Learned estimates of DFT results for possibly hypothetical materials (not calculations)

SrIn2Si2 [#164] / ML-r2SCAN / direction-averaged coefficient of linear thermal expansion (CLTE) at 300 K 11.8 ppm/°C
palladium(001)/tetragonal zirconia-structured hafnium oxide (101) interface / ML-r²SCAN+rVV10 with HSE06 band edges / φ_Bn 2.96 eV
Fm-3m CeO2(110) on F-43m SiC(110) / ML-r²SCAN+rVV10 (remark: this method failed a lab check) / work of interfacial separation 2.30 J/m²
a-As48S47Sb5 / ML-r²SCAN+rVV10 (remark: a learned potential made the glass) / elastic modulus 16.9 GPa